Predictions of a model fitted to DFT (not first-principles results):

Nd5NSe4 (01-12) (R-3m) by ML-PBEsol => work function 2.79 eV
CoBa3Mn4O12 (Im-3), neutral O vacancy, O-rich by ML-r²SCAN => formation energy 2.49 eV